Neural-network predictions (not first-principles results)

a cubic MgRh$_{2}$O$_{4}$(110)/cubic NiO(100) stack, lattice match 2 was studied in ML-r2SCAN+rVV10, where its d$_{min}$ (film–substrate) equals 1.96 Å.
Within ML-r2SCAN+rVV10 with HSE06 band edges, cubic Co$_{2}$MnSi(211) on tetragonal AgAlTe$_{2}$(103), lattice match 2 (remark: this method failed a lab check) is found to have a p-SBH of 0.76 eV.
Within ML-r²SCAN, Ga$_{2}$Hf$_{5}$Ir$_{12}$Ti$_{5}$ (P$\bar{1}$) is found to have a reflectivity at 650 nm of 53.1 %.
Within ML-r²SCAN, La$_{2}$Rh$_{4}$SnZn$_{3}$ (P$\bar{4}$m2) is found to have a mean ε2 over 800–2500 nm (interband only, no Drude term) of 39.7.